Machine-learning estimates for known or invented materials (not first-principles results).

ML-HSE06 run on CaTb2O4 [Pbcn] finished: high-frequency dielectric constant ε∞ = 3.70
ML-r2SCAN run on CaNdGaO4 [I4mm] finished: high-frequency dielectric constant ε∞ = 4.13